Within ML-r2SCAN, La$_3$Mg$_{11}$ (Immm) is found to have an interband contribution to ε$_2$ at 5 eV of 3.50. Within ML-r2SCAN, ZrNiIr2 (P4/mmm) is found to have a DOS(E$_F$) (with SOC) of 0.66 per eV per atom.